1. TlRb$_{4}$Br$_{5}$ (#87): ML-r2SCAN+rVV10 predicted band gap with spin-orbit coupling 3.71 eV
2. HfZr$_{4}$C$_{3}$ (#194), neutral carbon monovacancy ($\mathrm{V_{C}}$), C-rich: ML-DFT (r2SCAN) unrelaxed formation energy 2.85 eV
3. amorphous hafnium lead germanium zirconium oxide (Hf$_{0.45}$Pb$_{0.26}$Ge$_{0.19}$Zr$_{0.1}$O$_{1.74}$): ML-r2SCAN+rVV10 (remark: a learned potential made the glass) mean bond length 2.160 Å
4. CoPdSi (Pnma): ML-DFT (r2SCAN) vibrational free energy (600 K) -115 meV/atom
5. gamma-K$_{2}$CO$_{3}$: ML-DFT (r2SCAN) universal anisotropy index 1.39
6. Zn$_{3}$Tl$_{4}$Mg$_{3}$Se$_{12}$ (#2): ML-hybrid DFT (HSE06) predicted least direct gap 1.29 eV
7. NbTaHf (#123): ML-DFT (r2SCAN) (remark: probably metallic, and in good metals electrons carry most of the heat) minimum lattice thermal conductivity 0.584 W/(m K)
8. Cu$_{3}$Li$_{2}$Y (#191): ML-DFT (r2SCAN) transverse sound speed 2.37 km/s
9. Sc$_{4}$Si$_{5}$GeRu$_{4}$ (#38): ML-DFT (r2SCAN) interband ε2 (1.5 eV) 19.5
10. tetragonal Sn(100)/orthorhombic CrB(010) interface: ML-r2SCAN+rVV10 contact potential -0.10 eV
11. CaCu8Sn3 (P3m1): ML-DFT (r2SCAN) widest phonon gap 5 cm-1
12. Al$_{5}$RbS$_{8}$ (#12): ML-r2SCAN shifted to the HSE06 gap birefringence at long wavelengths 0.036
13. TiW3Si2 (F222): ML-DFT (r2SCAN) rms Fermi velocity 2.76 ×10⁵ m/s
14. CoAu2 (Immm): ML-DFT (r2SCAN) width of hyperbolic range 0.000 eV
15. Au$_{7}$GeAl$_{2}$ (#139): ML-DFT (r2SCAN) absorption of a small sphere in water (700 to 1350 nm) 2.27 μm²/μm³
16. RuAg$_{2}$H$_{2}$F$_{8}$ (#12): ML-r2SCAN shifted to the HSE06 gap refractive index at 589 nm 1.84
17. Ni$_{3}$GaP$_{4}$O$_{16}$ (#6): ML-r2SCAN+U lowest plasma frequency 0.18 eV
18. CaTi(BO3)2 (R-3): ML-r2SCAN with spin–orbit coupling r2SCAN gap with the coupling 3.47 eV
19. TiZrSe$_{2}$S$_{2}$ (#69): ML-r2SCAN+rVV10 interband ε2 (1.5 eV) 14.2
20. MgAgAuAl2 (I4mm): ML-DFT (r2SCAN) interband ε2 (5 eV) 3.28
21. rhombohedral LiCu$_{2}$AsS$_{4}$ (No. 146), at 300 K: ML-DFT (r2SCAN) four phonon percent of heat carrying phonons scattering 13.2
22. RuW$_{3}$V$_{6}$ (#11): ML-DFT (r2SCAN) rms Fermi velocity 4.63 ×10⁵ m/s
23. NbTaNa$_{2}$N$_{4}$ (#82): ML-DFT (r2SCAN) predicted least direct gap 3.09 eV
24. MgNa$_{6}$Br$_{6}$Cl$_{2}$ (#225): ML-r2SCAN+rVV10 shifted to the HSE06 gap birefringence at 589 nm 0.0015